According to ML-r2SCAN, AlPtCaBa (R3m, rhombohedral) has a bulk modulus of 24.3 GPa.

According to ML-HSE06 on a learned potential's paths, Rh vacancy hopping in Rh3Ga3V2O14 (R3m, rhombohedral) (ion charge: 3, path: the easiest) has an E_m of 2.39 eV.

According to ML-r2SCAN, the (101) face of MnReB4 (Pmmn, orthorhombic) has a work function Φ of 4.63 eV.

According to ML-HSE06, Sn6TiCaAs2O20 (P-3, trigonal) has a predicted E_gap of 3.65 eV.